Machine-learning estimates for possibly hypothetical materials (not simulated directly):

* KMg(SeO4)Cl in C2/c, no. 15: ML-r2SCAN meta-GGA effective mass (holes) 7.0 m₀
* Sr2SnMoO6 in R-3, no. 148: ML-HSE06 with spin-orbit coupling where it matters, averaged at 300 K, over all directions average hole effective mass (HSE06) 3.3 m₀